# Estimates from a network trained on simulations

Ho8SbTe8As7Se16 (I4/mmm) by ML-r2SCAN+rVV10 (remark: without LO-TO splitting) => highest Γ-point phonon frequency 240 cm-1